| compound | functional | remark | work of separation [J/m²] |
|---|---|---|---|
| film of silver(001) on magnesium fluoride (101) | ML-r²SCAN+rVV10 | this method failed a lab check | 0.46 |
| film of tin(100) on TaN-terminated ditantalum nitride (−12−11) | ML-r²SCAN+rVV10 | this method failed a lab check | 2.40 |